{"compound": "Ge12K6O24SnSr", "space_group": "P-3m1", "method": "ML-HSE06", "high-frequency relative permittivity": 3.12}
{"compound": "V2CuNiO7", "space_group": "C2/m", "system": "(001) surface", "method": "ML-r²SCAN", "E_surf [J/m2]": 0.66}
{"compound": "Ca14MnO16Zn", "space_group": "P4/mmm", "system": "(Mn_Ca + Ca_Mn) defect complex, charge: 0", "method": "ML-r²SCAN", "formation energy of a close antisite pair [eV]": 0.57}
{"compound": "ZrAl3 on GaP(001)", "method": "ML-r2SCAN with HSE06 band edges", "remark": "this method failed a lab check", "φ_Bn [eV]": 1.02}
{"compound": "Ti2AlC on diamond(001)", "method": "ML-r²SCAN", "energy per unit interface area [J/m2]": 1.25}
{"compound": "CoIn2", "space_group": "Fm-3m", "method": "ML-r²SCAN", "ΔE_f [eV per atom]": 0.11}
{"compound": "MgMnO4Zn", "space_group": "Imma", "method": "ML-r2SCAN+U+rVV10", "modulus of rigidity [GPa]": 79}
{"compound": "PtRh", "space_group": "P4/mmm", "system": "(114) slab", "method": "ML-r2SCAN+rVV10", "vacuum work function [eV]": 5.24}
{"compound": "Ac2STe2", "space_group": "Cmc2_1", "system": "(130) slab, from the bulk band edges", "method": "ML-HSE06", "ionization potential [eV]": 5.11}
{"compound": "ThWZn2", "space_group": "Pnma", "system": "(112) slab", "method": "ML-LDA", "vacuum work function [eV]": 4.05}
{"compound": "AuBiO6Sc2", "space_group": "C2/m", "method": "ML-r2SCAN+rVV10", "modulus of rigidity [GPa]": 47.3}
{"compound": "Cu2NdRu2", "space_group": "I4/mmm", "method": "ML-PBEsol", "resistivity ρ at 300 K [μΩ cm]": 23.7}
{"compound": "Ru2ZnSi", "space_group": "Fm-3m", "system": "(331) surface", "method": "ML-r²SCAN", "vacuum work function [eV]": 4.65}
{"compound": "GaAlAs2", "space_group": "I-42d", "system": "Si on As's site, in the growth that favours it most", "method": "ML-r2SCAN with HSE06 band edges", "remark": "further charges may be stable", "defect formation energy at mid-gap [eV]": 0.55}
{"compound": "Al2Na4Se5", "space_group": "P-1", "method": "ML-r2SCAN and r2SCAN+rVV10", "low-frequency dielectric constant": 9.2}
{"compound": "CuGaPt6", "space_group": "Fm-3m", "system": "(211) slab", "method": "ML-RPBE", "RPBE-calculated hydrogen adsorption energy ΔE_H* [eV]": -0.38}